Sn₄MgGa₅ (space group P4/mmm), magnesium–tin anti-site defect pair, charge: 0 / ML-r²SCAN / defect formation energy E_form of a closely spaced antisite pair: 0.0 eV
Be₃AlZn₃CuSe₈ (space group R32) / ML-r2SCAN+rVV10 / E_f: -0.8 eV atom⁻¹
Cs₃(P₂)₂F (space group Immm) / ML-r²SCAN / E_f: -1.1 eV atom⁻¹
Pt2InSbSe2 (space group P21) / ML-r²SCAN / E_f: -0.6 eV atom⁻¹
Nd₃AsSe₃ (space group P2₁3) / ML-r²SCAN / ion-clamped dielectric constant (r²SCAN): 10
Sr3Mg12NiIr3 (space group C2/m) / ML-r2SCAN+rVV10 / bulk elastic modulus: 48 GPa
Sr₂Sb₄Ge₃Sn (space group P4̄m2) / ML-r²SCAN / bulk elastic modulus: 44 GPa
Rb₂Na₃Ac₂F₁₁ (space group C2/m) / ML-r²SCAN / mh: 11 m_e
Mg₃VO₂N₂ (space group R3̄m) / ML-r²SCAN / estimated band gap: 0.0 eV
K₆Mn₂AgHg₃F₁₈ (space group R3̄m) / ML-HSE06 / estimated band gap: 1.2 eV
OGe (space group P2₁3), point defect As_Ge / ML-HSE06 (remark: further charges may be stable) / acceptor level (0/-1) above Ev: 1.7 eV
glassy 56.2In₂O₃·20.3TiO₂·12.5ZnO·10.9SnO₂ / ML-r2SCAN+rVV10 (remark: a learned potential made the glass) / per-atom formation energy: -2.0 eV atom⁻¹
Y4GeS3 (space group I4/mmm), (001) surface / ML-r²SCAN / surface formation energy: 0.8 J/m^2
AlSn₂As₃ (110) (space group Cc) / ML-r²SCAN / surface formation energy: 0.6 J/m^2
Sc₂RhZn₁₆ (space group R3m) / ML-HSE06 / estimated band gap: 0.0 eV
MgTa₄NiS₁₂ (space group P3̄1m) / ML-r2SCAN+rVV10 / E_f: -1.1 eV atom⁻¹